A fitted model's guesses for real and hypothetical materials (not first-principles results).

amorphous Si0.9Sc0.1O1.95/Ge gate stack by ML-r2SCAN with hybrid band edges (remark: a learned potential made the glass; this method failed a lab check) -> electron injection barrier 4.41 eV
amorphous ZrxSi1−xO2 (x = 0.9)/Si gate stack by ML-r2SCAN with hybrid band edges (remark: a learned potential made the glass; this method failed a lab check) -> electron injection barrier 1.19 eV
amorphous BO0.6N0.6/GaAs gate stack by ML-r2SCAN with hybrid band edges (remark: a learned potential made the glass; this method failed a lab check) -> electron injection barrier 3.56 eV
amorphous La2Si2O7/ML WSe2 gate stack by ML-r2SCAN with hybrid band edges (remark: a learned potential made the glass; this method failed a lab check) -> electron injection barrier 2.57 eV
amorphous Si0.7Nb0.3O2.15/ML MoTe2 gate stack by ML-r2SCAN with hybrid band edges (remark: a learned potential made the glass; this method failed a lab check) -> electron injection barrier 0.60 eV
amorphous HfO2 on InGaSb2 by ML-r2SCAN with hybrid band edges (remark: a learned potential made the glass; this method failed a lab check) -> electron injection barrier 2.96 eV
amorphous Y0.7Si0.3O0.37N0.86/GaN gate stack by ML-r2SCAN with hybrid band edges (remark: a learned potential made the glass; this method failed a lab check) -> electron injection barrier 0.98 eV
amorphous Ti0.6Gd0.4N1.8/4H-SiC gate stack by ML-r2SCAN with hybrid band edges (remark: a learned potential made the glass; this method failed a lab check) -> electron injection barrier -0.82 eV
amorphous Ba0.7Tb0.3O1.15/ML WS2 gate stack by ML-r2SCAN with hybrid band edges (remark: a learned potential made the glass; this method failed a lab check; 4f levels left out) -> electron injection barrier 2.80 eV
amorphous Ta0.8Y0.2O2.3 on Ge by ML-r2SCAN with hybrid band edges (remark: a learned potential made the glass; this method failed a lab check) -> electron injection barrier 1.85 eV
amorphous B0.7La0.3O1.09N0.27 on 4H-SiC by ML-r2SCAN with hybrid band edges (remark: a learned potential made the glass; this method failed a lab check) -> electron injection barrier 1.81 eV
amorphous Nb2O5/ML WS2 gate stack by ML-r2SCAN with hybrid band edges (remark: a learned potential made the glass; this method failed a lab check) -> electron injection barrier -0.10 eV
amorphous InLaO3/4H-SiC gate stack by ML-r2SCAN with hybrid band edges (remark: a learned potential made the glass; this method failed a lab check) -> electron injection barrier -1.26 eV
amorphous B0.8Al0.2O1.5/GaAs gate stack by ML-r2SCAN with hybrid band edges (remark: a learned potential made the glass; this method failed a lab check) -> electron injection barrier 4.07 eV
amorphous Zn0.9Si0.1O1.1/Si gate stack by ML-r2SCAN with hybrid band edges (remark: a learned potential made the glass; this method failed a lab check) -> electron injection barrier -0.61 eV
amorphous Ca0.7Ga0.3O1.15/GaN gate stack by ML-r2SCAN with hybrid band edges (remark: a learned potential made the glass; this method failed a lab check) -> electron injection barrier 1.01 eV